Machine-learning estimates, not calculations

| formula | space group | case | method | remark | result |
|---|---|---|---|---|---|
| beta-Si3N4 | P63/m | Ge on Si's site next to Na on Si's site | ML-predicted HSE06 | shallow levels aren't counted | transition level ε(+/0) measured from the VBM 0.39 eV |
| zinc-blende Si0.5Ge0.5 | F-43m, cubic | (Ag_{Si} + S_{Si}) complex, ordered mixed crystal | ML-HSE06 | shallow levels aren't counted | transition level ε(0/-) measured from the VBM 0.84 eV |